## Se-Te-Si glass (42 at.% Te and 10 at.% Si, balance Se)
ML-HSE06 results
remark: a learned potential made the glass
estimated band gap Eg excluding band-tail states: 1.62 eV

## Na3AgO2 in Ibam, no. 72
ML-HSE06 results
electronic dielectric constant: 3.49